monolayer MoTe2 on Nb(110) / ML-r2SCAN+rVV10 / unrelaxed interfacial cleavage energy 1.54 J m-2